# Approximate values from a learned model (not simulated directly)

Calculations on tetragonal Rb2SiCl5F [I4mm, no. 107] with ML-r²SCAN+rVV10 yield a CBM effective mass of 0.58 mₑ.

Calculations on tetragonal Ti2CdZnAs4 [I-4, no. 82] with ML-r2SCAN yield a CBM effective mass of 0.97 mₑ.

With ML-r2SCAN, we obtain for Na2Au2NpO4 [C2/m] a CBM effective mass of 2.8 mₑ.

Calculations on orthorhombic Mg3CaO7 [Pnma, no. 62] with ML-r²SCAN+U yield a CBM effective mass of 1.48 mₑ.

With ML-r2SCAN, we obtain for trigonal Cr2RbCs3O8 [P-3m1, no. 164] a CBM effective mass of 7.2 mₑ.

With ML-r²SCAN+rVV10, we obtain for orthorhombic Pt2PdK2S4 [Fmmm, no. 69] a CBM effective mass of 0.92 mₑ.

With ML-r²SCAN+rVV10, we obtain for orthorhombic C9H11ClPt2O10 [Cmcm, no. 63] a CBM effective mass of 3.8 mₑ.

Calculations on Zn3Cd3Pd2PtO12 [P-1] with ML-r2SCAN yield a CBM effective mass of 1.36 mₑ.

Calculations on monoclinic Ga2Rb4GeSe8 [P21, no. 4] with ML-r2SCAN yield a CBM effective mass of 1.66 mₑ.

Calculations on triclinic FrH3P2O6 [P-1, no. 2] with ML-r2SCAN yield a CBM effective mass of 0.91 mₑ.

Calculations on CuAuVO5 [Pnma] with ML-r²SCAN+U yield a CBM effective mass of 5.3 mₑ.

With ML-r²SCAN+rVV10, we obtain for monoclinic C8H6BrNSe2 [P21, no. 4] a CBM effective mass of 4.2 mₑ.

With ML-r2SCAN, we obtain for monoclinic ZnLiKSe2 [C2/m, no. 12] a CBM effective mass of 0.241 mₑ.

With ML-r²SCAN+U, we obtain for monoclinic NiScSr6BO12 [C2/m, no. 12] a CBM effective mass of 4.2 mₑ.

Calculations on triclinic RbCsAs8H6O24 [P1, no. 1] with ML-r2SCAN yield a CBM effective mass of 0.58 mₑ.

Calculations on RbK2As3P2 [R-3m] with ML-r2SCAN yield a CBM effective mass of 0.63 mₑ.

With ML-r2SCAN, we obtain for monoclinic Ca3B2N4 [C2/c, no. 15] a CBM effective mass of 0.80 mₑ.

With ML-r²SCAN+rVV10, we obtain for C11H15N3Mg6 [P-1] a CBM effective mass of 2.72 mₑ.

With ML-r2SCAN, we obtain for orthorhombic Sm2BaTe4 [Pnma, no. 62] a CBM effective mass of 0.44 mₑ.

With ML-r2SCAN, we obtain for orthorhombic IrPbO4 [Pnna, no. 52] a CBM effective mass of 1.62 mₑ.

Calculations on Ni6Mo2Sb2O17 [R32] with ML-r²SCAN+U yield a CBM effective mass of 3.1 mₑ.

Calculations on hexagonal Ta6O19Te2 [P63/m, no. 176] with ML-r²SCAN+rVV10 yield a CBM effective mass of 2.19 mₑ.

Calculations on Sr3CaSn2 [Ibam] with ML-r2SCAN yield a CBM effective mass of 0.272 mₑ.

With ML-r2SCAN, we obtain for trigonal Sc2Ag2SiS6 [P-31m, no. 162] a CBM effective mass of 0.72 mₑ.

With ML-r²SCAN+rVV10, we obtain for orthorhombic AgK5O2F2 [Cmmm, no. 65] a CBM effective mass of 0.83 mₑ.

Calculations on tetragonal TlZn2AgTe4 [I-4, no. 82] (carriers: electrons) with ML-HSE06 with spin-orbit coupling where it matters, over all directions yield a CBM effective mass of 0.087 mₑ.

With ML-r2SCAN, we obtain for rhombohedral Sn3ZrH8S4 [R3m, no. 160] a CBM effective mass of 0.83 mₑ.

Calculations on rhombohedral GaIn3Al12Te24 [R3m, no. 160] with ML-r2SCAN yield a CBM effective mass of 0.36 mₑ.

Calculations on monoclinic Ni2TlCs2F7 [P21/c, no. 14] with ML-r²SCAN+U yield a CBM effective mass of 5.3 mₑ.

With ML-r²SCAN+rVV10, we obtain for orthorhombic MgInO5P [Pnnm, no. 58] a CBM effective mass of 0.44 mₑ.

Calculations on monoclinic CrGa2Cl8 [C2/c, no. 15] with ML-r²SCAN+U+rVV10 yield a CBM effective mass of 10.8 mₑ.

With ML-r²SCAN+rVV10, we obtain for monoclinic C14H12As2NiO2 [P21/c, no. 14] a CBM effective mass of 5.7 mₑ.